crystal	functional	interface energy [J/m²]
interface between CaAl2 and GaAs(110)	ML-DFT-r2SCAN	-0.19
interface between MnCoSi and CdSe(000-1)	ML-DFT-r2SCAN	2.14
interface between Rh2Sn and AlAs(001)	ML-DFT-r2SCAN	0.55
interface between Ta2B and Si(110)	ML-DFT-r2SCAN	1.09